Surrogate-model predictions

4H-SiC (P63mc), F on C's site next to interstitial vanadium (V, which isn't a vacancy) / ML-HSE06 hybrid DFT / binding energy of the complex ((F(C)-vanadium(i)) (q = +1) from F(C) (q = +1) + vanadium(i) (q = 0), positive if bound) 1.89 eV
cubic In2O3, Sb substituting for In adjacent to S substituting for O / ML-HSE06 hybrid DFT (remark: shallow levels aren't counted) / (+8/+4) CTL above the VBM 0.34 eV
zinc-blende ZnS (F-43m), Ag on Zn's site next to In on Zn's site / estimated HSE06 hybrid DFT / binding energy of the complex ((Ag(Zn)-In(Zn)) (q = +1) from Ag(Zn) (q = 0) + In(Zn) (q = +1), positive if bound) 0.14 eV
rock-salt MgO (Fm-3m), P(i) diffusion, q=+1 / estimated r2SCAN meta-GGA / migration barrier 1.46 eV
2H-WSe2 (P63/mmc), vacancy of W next to interstitial K / ML-HSE06 hybrid DFT (remark: shallow levels aren't counted) / (+1/0) CTL below the CBM 1.36 eV
zinc-blende GaAs (F-43m), Cu substituting for Ga adjacent to Ca substituting for Ga / surrogate HSE06 hybrid DFT / binding energy of the complex ((Ca(Ga)-Cu(Ga)) (q = -3) from Ca(Ga) (q = -1) + Cu(Ga) (q = -2), positive if bound) -0.52 eV
alpha-Al2O3, Zn substituting for Al adjacent to Ca substituting for Al / surrogate HSE06 hybrid DFT / binding energy of the complex ((Ca(Al)-Zn(Al)) (q = +1) from Ca(Al) (q = +1) + Zn(Al) (q = 0), positive if bound) 0.61 eV
diamond cubic Si, substitutional Ga adjacent to substitutional Al / surrogate HSE06 hybrid DFT (remark: shallow levels aren't counted) / (-1/-2) CTL above the VBM 0.85 eV
α-quartz SiO2 (P3221), Si vacancy adjacent to Sc substituting for Si / ML-estimated HSE06 hybrid DFT / binding energy of the complex (neutral defects, positive if bound) 2.88 eV
cuprite (Cu2O), Nb substituting for Cu adjacent to Cl substituting for O / ML-predicted HSE06 hybrid DFT / binding energy of the complex ((Cl(O)-Nb(Cu)) (q = +1) from Cl(O) (q = 0) + Nb(Cu) (q = +1), positive if bound) 1.25 eV
rhombohedral LaAlO3 (R-3c), Mo substituting for Al adjacent to Li substituting for La / estimated HSE06 hybrid DFT (remark: shallow levels aren't counted) / (0/-1) CTL above the VBM 3.28 eV
diamond-cubic Ge (Fd-3m), K interstitial defect adjacent to a H interstitial defect / surrogate HSE06 hybrid DFT / binding energy of the complex (neutral defects, positive if bound) 1.34 eV
cubic Sc2O3, Sc vacancy adjacent to a Sc antisite on the O site / ML-estimated HSE06 hybrid DFT (remark: shallow levels aren't counted) / (+2/0) CTL below the CBM 3.09 eV
HfO2 (Pca21), La on Hf's site next to interstitial Mn / ML-predicted HSE06 hybrid DFT (remark: shallow levels aren't counted) / (0/-1) CTL above the VBM 3.88 eV
β-Ga2O3 (C2/m), Y substituting for Ga adjacent to F substituting for O / ML-HSE06 hybrid DFT / binding energy of the complex ((F(O)-Y(Ga)) (q = +1) from F(O) (q = +1) + Y(Ga) (q = 0), positive if bound) 0.16 eV
h-BN (P63/mmc), Se substituting for N adjacent to F substituting for N / estimated HSE06 hybrid DFT / binding energy of the complex (EF at midgap, positive if bound) 0.61 eV
wurtzite GaN (P63mc), Cr interstitial defect adjacent to C substituting for N / ML-estimated HSE06 hybrid DFT / binding energy of the complex ((C(N)-Cr(i)) (q = 0) from C(N) (q = -1) + Cr(i) (q = +1), positive if bound) 1.01 eV
zinc-blende ZnTe (F-43m), W(i) diffusion, q=+6 / ML-r2SCAN meta-GGA / migration barrier 2.05 eV
hexagonal La2O3 (P-3m1), N substituting for O adjacent to Ag substituting for La / estimated HSE06 hybrid DFT (remark: shallow levels aren't counted) / (+5/+3) CTL above the VBM 0.93 eV
HfZrO4 (Pc), Zn substituting for Zr adjacent to Li substituting for Zr, modeled as an ordered alloy / estimated HSE06 hybrid DFT / binding energy of the complex (neutral defects, positive if bound) 1.29 eV
wurtzite AlN (P63mc), Fe(i) diffusion, q=+1 / surrogate r2SCAN meta-GGA / migration barrier 1.19 eV
sinoite (Si2N2O), H interstitial defect adjacent to an O vacancy / ML-predicted HSE06 hybrid DFT / binding energy of the complex ((V(O)-H(i)) (q = -3) from V(O) (q = -2) + H(i) (q = -1), positive if bound) -0.27 eV
CuAu-I ordered InGaAs2, Na substituting for Ga adjacent to Lu substituting for Ga, modeled as an ordered alloy / ML-HSE06 hybrid DFT (remark: shallow levels aren't counted) / (0/-1) CTL above the VBM 0.16 eV
monoclinic ZrO2 (P21/c), F on O's site next to interstitial Mn / estimated HSE06 hybrid DFT / binding energy of the complex ((F(O)-Mn(i)) (q = +1) from F(O) (q = +1) + Mn(i) (q = 0), positive if bound) 0.08 eV
cubic BAs (F-43m), Ta substituting for B adjacent to Re substituting for B / ML-predicted HSE06 hybrid DFT (remark: shallow levels aren't counted) / (+1/0) CTL above the VBM 1.24 eV
zinc-blende InP (F-43m), Cu on In's site next to Si on In's site / ML-estimated HSE06 hybrid DFT / binding energy of the complex ((Cu(In)-Si(In)) (q = 0) from Cu(In) (q = -1) + Si(In) (q = +1), positive if bound) 0.4 eV
argutite (GeO2), S substituting for O adjacent to F substituting for O / ML-estimated HSE06 hybrid DFT (remark: shallow levels aren't counted) / (+5/+3) CTL above the VBM 0.27 eV
cassiterite (SnO2), Ta substituting for Sn adjacent to an O antisite on the Sn site / surrogate HSE06 hybrid DFT / binding energy of the complex ((O(Sn)-Ta(Sn)) (q = 0) from O(Sn) (q = -1) + Ta(Sn) (q = +1), positive if bound) 1.23 eV
sphalerite-type CdTe, W substituting for Cd adjacent to N substituting for Te / surrogate HSE06 hybrid DFT (remark: shallow levels aren't counted) / (+1/0) CTL below the CBM 0.49 eV
zircon-type ZrSiO4 (I41/amd), Ge(i) diffusion, q=+2 / surrogate r2SCAN meta-GGA / migration barrier 0.83 eV
cubic Y2O3 (Ia-3), Si on Y's site next to Sr on Y's site / estimated HSE06 hybrid DFT (remark: shallow levels aren't counted) / (0/-2) CTL above the VBM 4.94 eV
2H-WS2 (P63/mmc), Nb on W's site next to Zr on W's site / estimated HSE06 hybrid DFT (remark: shallow levels aren't counted) / (-2/-3) CTL above the VBM 1.08 eV